Estimated by a model fitted to DFT

zinc-blende GaAs, O_As-Ta_Ga complex by ML-HSE06 => neutral complex dissociation energy 1.19 eV
4H-SiC, Zn on C's site next to interstitial C by ML-HSE06 => binding energy for Zn_C(-1) + C_i(+1) → Zn_C–C_i(0) 3.1 eV
wurtzite ZnO (P63mc), substitutional C on the Zn site adjacent to Li substituting for Zn by ML-estimated HSE06 => binding energy for all-neutral constituents 3.23 eV
HfO2 (Pca21), I_O-W_Hf pair by ML-predicted HSE06 => pair binding energy (I_O(-1) + W_Hf(-1) → I_O–W_Hf(-2)) 1.89 eV
germanium, Ni_i defect paired with one Se atom in place of a host Ge atom at nearest-neighbour distance by surrogate HSE06 => pair binding energy at total charge +2 -0.02 eV
monoclinic ZrO2 (P21/c), nearest-neighbor pair of Si substituting for Zr and a Li_Zr substitution by ML-HSE06 => pair binding energy for a Fermi level at the host's own trapped hole's level 0.58 eV
α-quartz GeO2 (P3121), interstitial H next to interstitial Li by surrogate HSE06 => binding energy, neutral complex from neutral partners 2.86 eV
wurtzite AlN, Sc_Al substitutional defect in the first coordination shell of a single Lu atom replacing Al by ML-predicted HSE06 => binding energy (positive if they attract) (Fermi level at the valence band's top) 0.01 eV
wurtzite GaN, C_N-Cl_N pair by ML-estimated HSE06 => energy gain upon C_N(-1) + Cl_N(+2) → C_N–Cl_N(+1) 1 eV
zinc-blende BAs, vacancy on the B sublattice directly beside Ga at a site normally held by B by ML-HSE06 => binding energy (positive if they attract) (between neutral defects) 0.42 eV
MgO (Fm-3m), one Mn atom in an interstitial position in the first coordination shell of substitutional F on the O site by ML-estimated HSE06 => complex binding energy with E_F at mid-gap -0.3 eV
Hf0.5Zr0.5O2 in hafnia's polar orthorhombic form, with Hf and Zr in alternate (001) planes, 1NN complex of Zn on the Hf sublattice with F occupying one O site by surrogate HSE06 => binding energy (positive if they attract) (between neutral defects) 4.85 eV